# Learned estimates of DFT results for materials that may not exist (not simulated directly)

Crystal, Symmetry, Functional, Remark, Magnetic polarization J [T]
Ba2CoBr6, P42/mnm, ML-r²SCAN+U, -, 0.055
Ba5 Fe4 Ga2 O21 Si3 Zn1, P2, ML-r²SCAN+U, -, 0.009
orthorhombic TmCoO3, -, ML-r²SCAN+U, 4f moments left out, 0.000
Cd1 Cr1 O3 Se1 Y1, Imm2, ML-HSE06, -, 0.003
Al5 B5 Co5 Cr5 O12 S18, P-3m1, ML-r²SCAN+rVV10, -, 0.006
Ba2 Co1 O4 Zn1, Pmc21, ML-r²SCAN+U, -, 0.000
SrMn2As2PbO12, R3, ML-r²SCAN+U, -, 0.201
Cu1 O4 Ti1 V1, P21/m, ML-r²SCAN+U, -, 0.010